Estimates, from a fitted model

# ML-estimated θ_D [kelvin]; ML-estimated highest optical mode frequency [cm^-1]
CeSbLa is 190, 147
Co3Au is 320, 244
Ga12Au4Eu [Im-3, cubic] is 210, 218
Sc2SbSe is 310, 244
Ba0.92Si4Sn7.31Bi4.69 is 160, 318
Zr2P3Se6 [P21/c, monoclinic] is 220, 430
Hg2As5Sn2Al is 220, 350
InPMo is 350, 393
TaZrGe3 is 370, 270
Zn2MgSb2 is 230, 213
TmNiP is 340, 309
NdV6Si6 is 610, 489
Cd3As1.99Te0.01 is 180, 218
CeTlNi4 is 270, 279
Ni41Cu13 is 430, 292
Sr3SbP2 is 260, 324
PrP2Au2 [I4/mmm, tetragonal] is 240, 339
Ni4Ga13La3 is 320, 248
SrGa0.08Mn0.92Si is 310, 340
VMgRbO4 is 360, 931
V0.86Ta0.14 [Im-3m, cubic] is 330, 281
V4Ni7Ru2 is 460, 287
Ho5Sn4Ta2 is 240, 194
AgCoSe2 [R3m, rhombohedral] is 200, 270
CdAg2Ce2 is 170, 142
NaOsPt3 is 250, 241
CrTi is 410, 255
MgMn2As2 is 300, 278
SBr0.99Te0.01 is 120, 438
AgCo6Y4 is 280, 240
Nb3B is 450, 509
EuSe3 is 190, 235